Q: What does ML-RPBE give for the (11$\bar{2}$0) surface of Cs$_{2}$La$_{2}$S$_{3}$ (P$\bar{3}$m1)?
A: The E$_{ads}$ of CO (RPBE) is -1.0 eV.

Q: What does an ML model of the study of adsorption in HSE06+D4 (starting from r2SCAN's structures) give for the (111) surface of La$_{2}$FeAlO$_{6}$ (P2$_{1}$/c)?
A: The E$_{ads}$ of OH (HSE06+D4) is 0.5 eV.

Task: estimate the ML model of the study of adsorption in HSE06+D4 (starting from r2SCAN's structures) result for the (110) surface of NaAlTe2 (I-42d).
Answer: E$_{ads}$(O) from HSE06+D4 0.4 eV

Task: estimate the ML model of the study of adsorption in HSE06+D4 (starting from r2SCAN's structures) result for the (010) surface of TaRhTe2 (Pmna).
Answer: E$_{ads}$(O) from HSE06+D4 1.7 eV

Q: What does ML-RPBE give for the (021) surface of SrTi$_{2}$O (Cmmm)?
A: The sulfur adsorption energy calculated with the RPBE functional is -3.4 eV.

Q: What does ML-r²SCAN give for the (101) surface of GeSi$_{2}$O$_{6}$ (P4$_{3}$2$_{1}$2)?
A: The r²SCAN ΔE$_{ads}$(H) is -0.8 eV.

Task: estimate the ML model of the study of adsorption in HSE06+D4 (starting from r2SCAN+rVV10's structures) result for the (100) surface of Cr$_{2}$TiS$_{4}$ (Cmmm).
Answer: E$_{ads}$(H) from HSE06+D4 -0.1 eV

Task: estimate the ML model of the study of adsorption in HSE06 (starting from r2SCAN's structures) result for the (010) surface of Al4Zn4Pd3 (C2/m).
Answer: ΔE_H* (HSE06) -0.2 eV

Task: estimate the ML model of the study of adsorption in HSE06 (starting from r2SCAN's structures) result for the (11$\bar{2}$1) surface of Zr$_{3}$Mo$_{9}$P$_{4}$ (P3).
Answer: ΔE$_{ads}$(CH$_{3}$) at the HSE06 level -0.4 eV

Q: What does ML-r²SCAN give for the (101) surface of SbNiSi$_{4}$ (P4/mmm)?
A: The r²SCAN ΔE$_{ads}$(O) is -0.7 eV.

Q: What does an ML model of the study of adsorption in HSE06+D4 (starting from r2SCAN's structures) give for the (100) surface of Mg$_{15}$BeS$_{16}$ (I$\bar{4}$3m)?
A: The E$_{ads}$(O) from HSE06+D4 is 1.3 eV.

Task: estimate the ML-RPBE result for the (110) surface of MnRe (Pm$\bar{3}$m).
Answer: hydrogen adsorption energy calculated with the RPBE functional -0.7 eV

Q: What does ML-RPBE give for the (11$\bar{2}$0) surface of Ba$_{2}$Sn$_{6}$Bi (P$\bar{3}$m1)?
A: The nitrogen adsorption energy calculated with the RPBE functional is 0.8 eV.

Q: What does ML-RPBE give for the (110) surface of Zn$_{3}$CuO$_{4}$ (Pm$\bar{3}$m)?
A: The oxygen adsorption energy calculated with the RPBE functional is 2.7 eV.

Q: What does ML-RPBE give for the (30$\bar{3}$1) surface of LaRh$_{4}$B (P6/mmm)?
A: The sulfur adsorption energy calculated with the RPBE functional is -2.4 eV.

Task: estimate the ML model of the study of adsorption in HSE06+D4 (starting from r2SCAN+rVV10's structures) result for the (110) surface of Zr$_{3}$BiTe (P4/nmm).
Answer: E$_{ads}$(H) from HSE06+D4 -1.1 eV

Q: What does ML-RPBE give for the (001) surface of Ru$_{2}$SO$_{6}$ (P1)?
A: The oxygen adsorption energy calculated with the RPBE functional is 1.7 eV.

Task: estimate the ML model of the study of adsorption in HSE06+D4 (starting from r2SCAN's structures) result for the (001) surface of Cr$_{2}$Si (Pm).
Answer: E$_{ads}$(H) from HSE06+D4 -0.7 eV

Task: estimate the ML-r²SCAN result for the (10$\bar{1}$1) surface of MoGe$_{2}$ (P6$_{2}$22).
Answer: r²SCAN ΔE$_{ads}$(O) -0.3 eV

Task: estimate the ML model of the study of adsorption in HSE06 (starting from r2SCAN+rVV10's structures) result for the (111) surface of Ca$_{4}$P$_{2}$S (Cmmm).
Answer: ΔE_H* (HSE06) 0.3 eV

Task: estimate the ML-RPBE result for the (100) surface of PdSbTe (P2$_{1}$3).
Answer: sulfur adsorption energy calculated with the RPBE functional 0.4 eV

Task: estimate the ML-BEEF-vdW, on RPBE's structures result for the (221) surface of Ba2RhN (P4/mmm).
Answer: E$_{ads}$ of CO (BEEF-vdW) -1.6 eV

Q: What does ML-r²SCAN give for the (10-11) surface of La6CoIr (R-3)?
A: The energy of adsorption of CO (r²SCAN meta-GGA) is -2.7 eV.

Q: What does ML-r²SCAN give for the (100) surface of Pt$_{4}$Sn (Cmmm)?
A: The r²SCAN ΔE$_{ads}$(H) is -0.7 eV.

Task: estimate the ML-r²SCAN result for the (110) surface of MgIr7 (Fm-3m).
Answer: energy of adsorption of H$_{2}$O (r²SCAN meta-GGA) -0.8 eV

Q: What does ML-RPBE give for the (001) surface of Ta5PC6 (C2/m)?
A: The hydrogen adsorption energy calculated with the RPBE functional is -0.4 eV.

Q: What does an ML model of the study of adsorption in HSE06+D4 (starting from r2SCAN's structures) give for the (110) surface of Ba2UCdMo3O11 (Fm-3m)?
A: The E$_{ads}$ of OH (HSE06+D4) is -1.8 eV.

Q: What does an ML model of the study of adsorption in HSE06+D4 (starting from r2SCAN's structures) give for the (101) surface of Ag4ZnP12 (P21/c)?
A: The E$_{ads}$(H) from HSE06+D4 is -0.3 eV.

Q: What does ML-RPBE give for the (231) surface of Er$_{4}$Co$_{8}$GeSb$_{3}$C$_{4}$ (Amm2)?
A: The hydrogen adsorption energy calculated with the RPBE functional is -0.6 eV.

Task: estimate the ML-RPBE result for the (100) surface of Zr4Ni3P8Pt (Cmme).
Answer: hydrogen adsorption energy calculated with the RPBE functional -0.3 eV

Q: What does ML-r²SCAN give for the (10$\bar{1}$4) surface of PrPaC$_{2}$ (R$\bar{3}$m)?
A: The r²SCAN ΔE$_{ads}$(H) is -0.9 eV.

Q: What does ML-RPBE give for the (001) surface of TiIr$_{15}$Cs$_{14}$H$_{16}$ (P4)?
A: The E$_{ads}$ of CO (RPBE) is -0.7 eV.